All results below come from a machine-learned surrogate that estimates what the named method would give; none is a calculation or measurement. Some random noise has been added.

Within the ML-predicted HSE06 approximation, the pair dissociation energy (energy needed to split the neutral pair into isolated neutral defects) for a complex of a single Pt interstitial and substitutional Cl on the O site at nearest-neighbour separation in α-Al2O3 takes the value 1.10 eV.
The short answer is that the ML-predicted HSE06 defect-defect binding energy for InGaAs2 (P-4m2) containing the As monovacancy and Bi occupying one As site as nearest neighbours (remark: all defects neutral) is 0.7 eV.
In ML-predicted HSE06, the pair dissociation energy (energy needed to split the neutral pair into isolated neutral defects) associated with the F-on-O substitution paired with an empty O lattice site at nearest-neighbour distance in TiO2 (I41/amd) is -0.81 eV.
Note on the nearest-neighbour pair of the O adatom and Cr at a site normally held by W in monolayer WS2: pairing energy (isolated neutral defects minus neutral pair, positive if bound) with ML-predicted HSE06 is 1.4 eV.
We consider an interstitial O atom and an extra N atom between lattice sites on neighbouring sites in Y2O3 (remark: all defects neutral), for which the ML-predicted HSE06 pairwise binding energy is about 2.01 eV.
ML-predicted HSE06 | a single Ta interstitial and a single P atom replacing Al on neighbouring sites in α-Al2O3 | defect binding energy (pair and separate parts all uncharged, positive means bound) | about 3.7 eV
According to ML-predicted HSE06, the binding energy (neutral pair relative to its separate neutral parts, positive if bound) for one Sb atom in place of a host Ti atom paired with Sb at a site normally held by O at nearest-neighbour distance in rutile TiO2 equals about 2.21 eV.
The ML-predicted HSE06 data give the binding energy (neutral pair relative to its separate neutral parts, positive if bound) for Si substituting for As with an extra Cu atom between lattice sites as its nearest neighbour in BAs (F-43m) as 1.87 eV.
We report the ML-predicted HSE06 pair stabilization energy (energy saved by combining two neutral defects into a neutral complex) for one Te atom in place of a host O atom paired with the Cu-on-In substitution at nearest-neighbour distance in In2O3 (Ia-3) as 2.1 eV.
Here the pairwise binding energy for a single Ag adatom and Ta occupying one W site on neighbouring sites in monolayer WSe2 (remark: all defects neutral) is given by ML-predicted HSE06 as 1.9 eV.
